Estimated by a model fitted to DFT

- monoclinic HfO2, complex of iron substituting for hafnium and substitutional tantalum on the hafnium sublattice: estimated HSE06 (remark: shallow levels aren't counted) transition level above valence band (-1/-2) 5.04 eV
- α-quartz SiO2, B_Si substitution paired with a Ca_Si substitution: surrogate HSE06 (remark: shallow levels aren't counted) +2/+1 charge-state transition energy above the VBM 0.13 eV